{"formula": "AlNiO3", "sg": "Pn-3", "xc": "ML-DFT-HSE06", "heat of formation [eV/atom]": -2.02}
{"formula": "CrTi4VO12", "sg": "I-4m2", "xc": "ML-r2SCAN+rVV10", "heat of formation [eV/atom]": -3.04}
{"formula": "LiNbRhIn", "sg": "C2/c", "xc": "ML-DFT-r2SCAN", "heat of formation [eV/atom]": -0.40}
{"formula": "Ca2OTe", "sg": "Pmmn", "xc": "ML-DFT-r2SCAN", "heat of formation [eV/atom]": -2.54}
{"formula": "SrCa5S6", "sg": "C2/m", "xc": "ML-PBE0", "heat of formation [eV/atom]": -2.34}
{"formula": "Ba2Sr2MnZnPd4", "sg": "P-31c", "xc": "ML-DFT-r2SCAN", "heat of formation [eV/atom]": -0.49}
{"formula": "YTi3Ni12", "sg": "P-6m2", "xc": "ML-DFT-r2SCAN", "heat of formation [eV/atom]": -0.39}
{"formula": "Sc2Pd3ZnSb4", "sg": "P-4m2", "xc": "ML-DFT-r2SCAN", "heat of formation [eV/atom]": -0.55}